Crystal  Symmetry  Functional  Result
As2S3  #62  ML-r2SCAN+rVV10  mean linear CTE at room temperature 20.1 10⁻⁶/K
VSb2  #2  ML-r2SCAN meta-GGA  mean linear CTE at room temperature 11.7 10⁻⁶/K
ZrAu2AsP  #12  ML-r2SCAN, quasi-harmonic to first order  direction-averaged linear expansion coefficient αL(300 K) computed with the r2SCAN functional 12.2 10⁻⁶/K
LiZr2N3  Immm  ML-r2SCAN, quasi-harmonic to first order  direction-averaged linear expansion coefficient αL(300 K) computed with the r2SCAN functional 10.5 10⁻⁶/K
Mg5IrAu2  #55  ML-r2SCAN, quasi-harmonic to first order  direction-averaged linear expansion coefficient αL(300 K) computed with the r2SCAN functional 14.7 10⁻⁶/K
Ca2Ge3O8  #212  ML-r2SCAN, quasi-harmonic to first order  direction-averaged linear expansion coefficient αL(300 K) computed with the r2SCAN functional 6.3 10⁻⁶/K
Be2Ge2As3Sb  #5  ML-r2SCAN meta-GGA  mean linear CTE at room temperature 6.3 10⁻⁶/K
YScPtAu  #156  ML-r2SCAN, quasi-harmonic to first order  direction-averaged linear expansion coefficient αL(300 K) computed with the r2SCAN functional 11.2 10⁻⁶/K
Ac3ScO6  Ia-3  ML-r2SCAN meta-GGA  mean linear CTE at room temperature 8.6 10⁻⁶/K
HfZn2Mg2  #139  ML-r2SCAN meta-GGA  mean linear CTE at room temperature 15.5 10⁻⁶/K
Pt8Ti3Co5Ge12  Cmm2  ML-r2SCAN, quasi-harmonic to first order  direction-averaged linear expansion coefficient αL(300 K) computed with the r2SCAN functional 10.2 10⁻⁶/K
shimazakiite-4O (Ca2B2O5)  -  ML-r2SCAN meta-GGA  mean linear CTE at room temperature 9.6 10⁻⁶/K
LaZn  Pm-3m  ML-r2SCAN meta-GGA  mean linear CTE at room temperature 14.8 10⁻⁶/K
Y2IrCu  #121  ML-r2SCAN, quasi-harmonic to first order  direction-averaged linear expansion coefficient αL(300 K) computed with the r2SCAN functional 10.9 10⁻⁶/K
BaMnC  P4/nmm  ML-r2SCAN meta-GGA  mean linear CTE at room temperature 12.9 10⁻⁶/K
Al6FeNi  #22  ML-r2SCAN, quasi-harmonic to first order  direction-averaged linear expansion coefficient αL(300 K) computed with the r2SCAN functional 11.9 10⁻⁶/K
AlGaS3  #36  ML-r2SCAN+rVV10, quasi-harmonic to first order  direction-averaged linear expansion coefficient αL(300 K) computed with the r2SCAN functional 9.5 10⁻⁶/K
Sr2Co2As2OF2  #139  ML-r2SCAN meta-GGA  mean linear CTE at room temperature 14.2 10⁻⁶/K
AlIn3SbAs3  #7  ML-r2SCAN+rVV10  mean linear CTE at room temperature 5.3 10⁻⁶/K
Rh2Ga  Fm-3m  ML-r2SCAN meta-GGA  mean linear CTE at room temperature 9.5 10⁻⁶/K
In4Te3  Pnnm  ML-r2SCAN+rVV10  mean linear CTE at room temperature 14.1 10⁻⁶/K
TiGe  #62  ML-r2SCAN, quasi-harmonic to first order  direction-averaged linear expansion coefficient αL(300 K) computed with the r2SCAN functional 9.9 10⁻⁶/K
Ta2VC3  #164  ML-r2SCAN, quasi-harmonic to first order  direction-averaged linear expansion coefficient αL(300 K) computed with the r2SCAN functional 6.1 10⁻⁶/K
Fe3Co5NiGe3  #8  ML-r2SCAN, quasi-harmonic to first order  direction-averaged linear expansion coefficient αL(300 K) computed with the r2SCAN functional 11.2 10⁻⁶/K